Calculated results with some random noise added

approximate hybrid DFT (HSE06) run on monoclinic hafnium dioxide, vacancy–Ba defect pair (V_O–Ba_Hf) finished: binding energy (positive if they attract) (Ba_Hf(-2) + v_O(0) → Ba_Hf–v_O(-2)) = 0.84 eV
approximate hybrid DFT (HSE06) run on elemental silicon, Sb–P defect pair (Sb_Si–P_Si) finished: binding energy (positive if they attract) (P_Si(+1) + Sb_Si(+1) + e⁻ → P_Si–Sb_Si(+1)) = -0.09 eV
approximate hybrid DFT (HSE06) run on 4H-carborundum, P–P defect pair (P_Si–P_Si) finished: binding energy (positive if they attract) (P_Si(+1) + P_Si(+1) + e⁻ → P_Si–P_Si(+1)) = -0.62 eV
approximate hybrid DFT (HSE06) run on monoclinic gallia, N–N defect pair (N_O–N_O) finished: binding energy (positive if they attract) (N_O(+1) + N_O(+2) → N_O–N_O(+3)) = 3.24 eV